formula, symmetry, system, method, remark, result
a-(TiO2)0.74(SiO2)0.26, -, -, ML-r2SCAN+rVV10, a learned potential made the glass, ⟨CN_cation⟩ 5.01
tetragonal Ba2TaVS6, "P4/mmm, No. 123", -, ML-DFT (r2SCAN), -, DOS at the Fermi level 0.236 per eV per atom
tetragonal La2HfZrN4, "P4/mmm, No. 123", -, ML-DFT (r2SCAN), -, maximum phonon frequency 618 cm^-1
cubic Na3NbS4, "P-43m, No. 215", -, ML-r2SCAN+rVV10 shifted to the HSE06 gap, -, absorption threshold for vertical transitions at α = 1 μm⁻¹ 4.03 eV
tetragonal SiSr2CaAu, "P4/mmm, No. 123", -, ML-DFT (r2SCAN), -, DOS at the Fermi level 0.465 per eV per atom
cubic Ba2Sr6Cu2Ni5Pd, "Pm-3m, No. 221", -, ML-DFT (r2SCAN), -, bulk resistivity × electron mean free path 34.7 ×10⁻¹⁶ Ω m²
rhombohedral HfZrN, "R3m, No. 160", -, ML-DFT (r2SCAN), -, modulus of elasticity 211 GPa
monoclinic Cs3Ca2NpS6, "C2/m, No. 12", -, ML-r2SCAN+rVV10, -, ΔE to next VB (same spin) 0.206 eV
Lu4Ir3Si, P4/mmm, -, ML-DFT (r2SCAN), -, volume-normalized absorption cross section of a small nanosphere in water (700–1350 nm) 4.47 μm²/μm³
orthorhombic TiNiN2, "Pbca, No. 61", -, ML-DFT (r2SCAN), -, universal elastic anisotropy (AU) 0.267
rhombohedral BiGa2SbO6, "R3, No. 146", -, ML-DFT (r2SCAN), -, E_ZPE 59.5 meV/atom
Ba3ZnGe4O12, Cc, (112) surface, ML-DFT (r2SCAN), -, occupied surface-state energy relative to the VBM 0.68 eV
tetragonal DyPS4, "I4_1/acd, No. 142", "(001) surface plane, from the bulk band edges", ML-hybrid DFT (HSE06), 4f levels left out, electron affinity (EA) 3.89 eV
Cs2NaAsCl6, Fm-3m, -, ML-r2SCAN+rVV10, -, energy separation between the two highest valence bands 0.778 eV
cubic Sc2O3 (110)/cubic Xe (100) heterointerface, -, -, ML-r2SCAN+rVV10 with HSE06 band edges, -, conduction band offset of the film with respect to the substrate 0.55 eV
Ge2IBrF2, P4mm, -, ML-r2SCAN+rVV10 shifted to the HSE06 gap, -, absorption threshold for vertical transitions at α = 1 μm⁻¹ 3.46 eV